Estimates for ideal, clean interfaces

| compound | functional | remark | ideal work of separation [J/m2] |
|---|---|---|---|
| HfN(100) on top of Nb(100) | ML-r²SCAN+rVV10 | - | 4.8 |
| IrO₂(100) on top of YFeO₃(100) | ML-r²SCAN+rVV10 | this method failed a lab check: work of separation | 3.1 |
| CoAl(110)/ZrO₂(001) (tetragonal zirconia structure) | ML-r²SCAN+rVV10 | this method failed a lab check: a work of adhesion's change between two substrates | 1.4 |
| Pt₆Si₅(001) on top of B₆As(011̄2) | ML-r²SCAN+rVV10 | this method failed a lab check: work of separation | 2.8 |
| I-42d CuBSe2(101) on R-3m RbTbSe2(10-14) | ML-r²SCAN+rVV10 | - | 0.6 |
| Sr(111) on Na2O(111) (antifluorite structure) | ML-r²SCAN+rVV10 | this method failed a lab check: a work of adhesion's change between two substrates | 0.4 |
| P-62m TaN(11-20) on P42/ncm AuBr(001) | ML-r²SCAN+rVV10 | this method failed a lab check: work of separation | 0.3 |
| YMg(110) on top of LaYO₃(110) | ML-r²SCAN+rVV10 | this method failed a lab check: work of separation | 1.6 |